Surrogate-model predictions

Formula, Symmetry, System, Theory, Migration barrier [eV]
AlN, P63mc, "Bi migration by the interstitial mechanism, wurtzite, charge +2", estimated DFT-r2SCAN, 1.49
ZrO₂ (zirconium(IV) oxide), No. 14, "interstitial N (Nᵢ) diffusion, monoclinic, singly positive", surrogate DFT-HSE06, 2.44